Machine-learning estimates, not calculations

| compound | functional | remark | work of separation [J/m^2] |
|---|---|---|---|
| Nb3Ge (110)/SrMnO3 (110) junction | estimated r2SCAN+rVV10 | this method failed a lab check: work of separation | 3.59 |
| Mo3Si (100)/Hf (10-11) junction | estimated r2SCAN+rVV10 | - | 4.38 |